trigonal AlZrTe2 [P-3m1, No. 164] | ML-r2SCAN+rVV10 | absorptive part of the interband relative permittivity at 3 eV: 9.7
MoPd12In3 [R32] | ML-r2SCAN | absorptive part of the interband relative permittivity at 3 eV: 13.1
tetragonal RuIr2Si3 [P4/mmm, No. 123] | ML-r2SCAN | absorptive part of the interband relative permittivity at 3 eV: 14.2
Mg3Pt4Zn2 [C2/m] | ML-r2SCAN | absorptive part of the interband relative permittivity at 3 eV: 9.7
tetragonal Cu4Rh3Mg [P4/mmm, No. 123] | ML-r2SCAN | absorptive part of the interband relative permittivity at 3 eV: 12.2
tetragonal MgRu5Zn4 [P4/mmm, No. 123] | ML-r2SCAN | absorptive part of the interband relative permittivity at 3 eV: 13.1
tetragonal InZn5Ni8 [I-4m2, No. 119] | ML-r2SCAN | absorptive part of the interband relative permittivity at 3 eV: 8.6
orthorhombic La2Ag8B [Amm2, No. 38] | ML-r2SCAN | absorptive part of the interband relative permittivity at 3 eV: 6.72
Sn5Zn5Al2 [R-3m] | ML-r2SCAN | absorptive part of the interband relative permittivity at 3 eV: 10.2
orthorhombic Sr2Rh2PdSi3 [Amm2, No. 38] | ML-r2SCAN | absorptive part of the interband relative permittivity at 3 eV: 8.9
orthorhombic LaIrPd [Imma, No. 74] | ML-r2SCAN | absorptive part of the interband relative permittivity at 3 eV: 16.7
W2CoRh [Fm-3m] | ML-r2SCAN | absorptive part of the interband relative permittivity at 3 eV: 24.1
rhombohedral Y8As3NBi4 [R-3m, No. 166] | ML-r2SCAN+rVV10 | absorptive part of the interband relative permittivity at 3 eV: 11.2
tetragonal LaNbAl6 [P4/mmm, No. 123] | ML-r2SCAN | absorptive part of the interband relative permittivity at 3 eV: 18.3
cubic ScRhAuSn [F-43m, No. 216] | ML-r2SCAN | absorptive part of the interband relative permittivity at 3 eV: 11.9
Sr4Sn5Bi5Pd6 [R-3m] | ML-r2SCAN | absorptive part of the interband relative permittivity at 3 eV: 10.8
tetragonal Rh4Ga2Al3 [I4/mmm, No. 139] | ML-r2SCAN | absorptive part of the interband relative permittivity at 3 eV: 11.2
CaMgAlCr2Ge [P1] | ML-r2SCAN | absorptive part of the interband relative permittivity at 3 eV: 14.9
Ta6Ti16MnNb15ZnGa [Ama2] | ML-r2SCAN | absorptive part of the interband relative permittivity at 3 eV: 17.3
orthorhombic FTaPd4 [Cmmm, No. 65] | ML-r2SCAN | absorptive part of the interband relative permittivity at 3 eV: 17.2
orthorhombic La15Si2GeBi12 [Cmmm, No. 65] | ML-r2SCAN+rVV10 | absorptive part of the interband relative permittivity at 3 eV: 12.8
orthorhombic Sc3CS [Cmcm, No. 63] | ML-r2SCAN | absorptive part of the interband relative permittivity at 3 eV: 7.9
tetragonal La2CoIn8 [P4/mmm, No. 123] | ML-r2SCAN | absorptive part of the interband relative permittivity at 3 eV: 10.7
Zr2GaH5 [Pbam] | ML-r2SCAN | absorptive part of the interband relative permittivity at 3 eV: 12.0
cubic ScPdAgZn [F-43m, No. 216] | ML-r2SCAN | absorptive part of the interband relative permittivity at 3 eV: 9.5
cubic Pd6Sb [F-43m, No. 216] | ML-r2SCAN | absorptive part of the interband relative permittivity at 3 eV: 10.6
rhombohedral Ti6CSe [R-3m, No. 166] | ML-r2SCAN | absorptive part of the interband relative permittivity at 3 eV: 15.6
monoclinic Y2Os2Si2C [C2/m, No. 12] | ML-r2SCAN | absorptive part of the interband relative permittivity at 3 eV: 13.2
orthorhombic Sr2MoC3 [Immm, No. 71] | ML-r2SCAN | absorptive part of the interband relative permittivity at 3 eV: 7.70
Sc2SeSi [Amm2] | ML-r2SCAN | absorptive part of the interband relative permittivity at 3 eV: 9.4
Ac15Gd6Si9Br10 [P4mm] | ML-r2SCAN+rVV10 | absorptive part of the interband relative permittivity at 3 eV: 8.8
cubic NbCr4Ga [F-43m, No. 216] | ML-r2SCAN | absorptive part of the interband relative permittivity at 3 eV: 21.9